Surrogate-model predictions

Compound; Symmetry; System; Functional; Remark; Result
monoclinic HfO2; No. 14; selenium-vacancy pair (Se_O–V_Hf); ML-predicted HSE; -; association energy (Se_O⁰ + V_Hf²⁻ -> (Se_O-V_Hf)²⁻, > 0 is attractive) 4.68 eV
4H-SiC; -; rhenium-selenium pair (Re_Si–Se_Si); ML-predicted HSE; shallow levels aren't counted; E_c − ε(3+/2+) 2.31 eV
alpha-Al2O3; No. 167; sulfur-potassium pair (S_O–K_i); ML-predicted HSE; -; association energy (S_O⁰ + K_i⁺ -> (S_O-K_i)⁺, > 0 is attractive) 0.21 eV